Estimated by a model fitted to DFT

Formula; Functional; Remark; Result
Fm-3m ThO2(111) on Immm Sr2PdO3(001); estimated r2SCAN+rVV10; -; work of interfacial separation 0.97 J/m2
cubic Pb (100)/cubic BN (100); estimated r2SCAN+rVV10; this method failed a lab check: work of separation; work of interfacial separation 0.92 J/m2
hexagonal Tb (0001)/cubic SrTl (100); estimated r2SCAN+rVV10; -; work of interfacial separation 2.31 J/m2
P63/mmc NiAs(10-10) on P42/mnm SnO2(101); estimated r2SCAN+rVV10; this method failed a lab check: work of separation; work of interfacial separation 0.96 J/m2
hexagonal Pr (0001)/orthorhombic Cr₃C₂ (001); estimated r2SCAN+rVV10; -; work of interfacial separation 3.29 J/m2
ScN (001)/Zn (0001) interface; estimated r2SCAN+rVV10; this method failed its lab check; work of separation (WoS) 1.1 J/m2
orthorhombic YGe₃ (010)/tetragonal YSi₂ (103); estimated r2SCAN+rVV10; -; work of interfacial separation 1.95 J/m2
TaC (001)/K (110) interface; estimated r2SCAN+rVV10; this method has passed no lab check, and failed one on pairs that react; work of separation (WoS) 0.78 J/m2